Ir (Fm-3m), isolated Y impurity by ML-r2SCAN => heat of solution from its element -0.72 eV
Ba3HfPb2O9 (P-3m1), (10-12) surface plane, from the bulk band edges by ML-HSE06 => ionization potential 6.86 eV
LiAl2V3O8 (R-3m) by ML-r2SCAN => mean electron mass 9.7 electron masses
CdV3N2 (P63/mmc), (0001) surface by ML-r2SCAN => surface energy 1.31 J/m²